Machine-learning estimates, not calculations

When Fd-3m LaMg2(110) on P21/m TiS3(001) is calculated with estimated r²SCAN+rVV10 (remark: this method failed a lab check: work of separation), the work of separation (WoS) is 2.17 J/m2. We ran estimated r²SCAN+rVV10 on P3112 V6C5(0001) on Fddd TiGe2(001) and found that its work of separation (WoS) is 4.37 J/m2. We ran estimated r²SCAN+rVV10 on a PaAs$_2$ (001)/PbTi$_3$O$_7$ (001) junction (remark: this method failed a lab check: work of separation) and found that its work of separation (WoS) is 1.35 J/m2. We ran estimated r²SCAN+rVV10 on a hexagonal YSi$_2$ (11-20)/Mg$_2$NF (001) junction (remark: this method failed a lab check: work of separation) and found that its work of separation (WoS) is 0.86 J/m2. We ran estimated r²SCAN+rVV10 on a MgPd (110)/Ag (111) junction and found that its work of separation (WoS) is 2.33 J/m2. We ran estimated r²SCAN+rVV10 on a VNi$_3$ (001)/Co$_2$B (211) junction and found that its work of separation (WoS) is 5.53 J/m2. We ran estimated r²SCAN+rVV10 on an AuSn (10-11)/Ru$_5$Si$_3$ (010) junction and found that its work of separation (WoS) is 2.57 J/m2. We ran estimated r²SCAN+rVV10 on P63/mmc LaSeF(10-10) on I4/mcm CsN3(100) and found that its work of separation (WoS) is 0.42 J/m2.